Learned estimates of DFT results for known or invented materials (not calculations):

Compound & Symmetry & Functional & Hole effective mass [m₀] \\
\hline
H$_5$O$_{11}$Sb$_2$ & C2/c, monoclinic & ML-r²SCAN & 13.4 \\